Machine-learning estimates, not calculations

## orthorhombic HfO2 (Pca21, no. 29), complex formed by a Si substitutional on O and a W substitutional on Hf
surrogate HSE06 results
binding energy for Si_O^-2 + W_Hf^-4 -> (Si_O–W_Hf)^-6 (positive means attraction): 0.09 eV